We used a machine-learned model to estimate what the named method would give for every value below; these are not calculations or measurements. Some random noise has been added.

The ML-estimated r2SCAN prediction for the best-site segregation energy (interface minus semiconductor interior) of one Se atom in place of a host Si atom where Ga (α-gallium) meets Si(001) (remark: an idealized interface) is about -2.19 eV.
Next is the Pb(001)/TiO2-ended SrTiO3(001) (cubic perovskite structure) boundary decorated with H at an areal density of 13.2 nm^-2 (remark: not checked against measurements), where ML-estimated r2SCAN puts the relaxed separation work (lower of the values for leaving the impurity on the film or on the substrate) at 0.0 J/m².
Applied to Fe substituting for Si directly beside a single In atom replacing Ge in SiGe (F-43m) (remark: all defects neutral), ML-estimated HSE06 gives the binding energy as 0.3 eV.
If ML-estimated HSE06 is used for a pair of adjacent defects in SiGe, ordered as zinc blende (the real alloy is random) comprising one Ru atom in an interstitial position and the Pt_i defect, the resulting binding energy (energy released when two neutral defects form a neutral pair) is 1.5 eV.
The value we adopt for the ML-estimated r2SCAN interfacial segregation energy of a single Sn atom replacing Si at an interface site in the VGe2 (CrSi2 type)/Si(001) stack (remark: an idealized interface) is -0.6 eV.
Next is one Ga atom in place of a host Ge atom at an interface site in the Ti5Si3/Ge(001) stack (remark: an idealized interface), where ML-estimated r2SCAN puts the solute segregation energy (energy with the dopant at its preferred interface site less that with it in the semiconductor) at about 0.0 eV.
For Sn occupying one Si site at the interface of Si(111) with an overlayer of V3Ge (relaxed from COD 1538974) (remark: an idealized interface), ML-estimated r2SCAN gives the energy of segregation (dopant at the optimal interface site minus dopant in the semiconductor) as about -0.12 eV.
